Approximate values from a learned model for materials that may not exist (not simulated directly).

| Crystal | Symmetry | System | Functional | Result |
|---|---|---|---|---|
| orthorhombic BaRh3Ge2 | Imma | - | ML-DFT (r2SCAN) | density 8.91 g/cm³ |
| tetragonal Rb2SnI2Br2 | I4/mmm | - | ML-r2SCAN+rVV10 | hole mass (in the ab plane) 0.146 m_e |
| triclinic Cr3Tc9TeMo2O44 | P-1 | - | ML-hybrid DFT (HSE06) | estimated least direct gap 2.02 eV |
| triclinic YPd4Au5 | P-1 | - | ML-DFT (r2SCAN) | resistivity times mean free path 17.5 ×10⁻¹⁶ Ω m² |
| triclinic Li5NbO5 | P-1 | - | ML-r2SCAN shifted to the HSE06 gap | onset of direct absorption at 10 per μm 5.67 eV |
| orthorhombic Pd2MnSi | Cmcm | - | ML-DFT (r2SCAN) | Young's modulus 141 GPa |
| rhombohedral Mg2Au4ZnSn | R-3m | - | ML-DFT (r2SCAN) | highest plasma frequency 7.01 eV |
| triclinic Sc11Sb3O24 | P1 | - | ML-DFT (r2SCAN) | estimated least direct gap slope with log volume -4.45 eV |
| HfTa3CuGeC2 | P63/mmc | - | ML-DFT (r2SCAN) | interband ε2 (0.75 eV) 47.6 |
| rhombohedral ordered Al0.25In0.75HgAsS | R3m | temperature: 300 K | ML-r2SCAN+rVV10 | lattice thermal conductivity (c) 0.63 W/(m K) |
| orthorhombic CuTi2ReO6 | Amm2 | - | ML-r2SCAN+rVV10 | lead of parallel spins over the best other order -19 meV per magnetic atom |
| rhombohedral SrCu2(AsO4)2 | R-3 | - | ML-r2SCAN+U | estimated gap slope with log volume 0.56 eV |